formula  method  free energy of grain boundary segregation [eV]
thallium in copper at 750 K  ML-r2SCAN meta-GGA  -0.7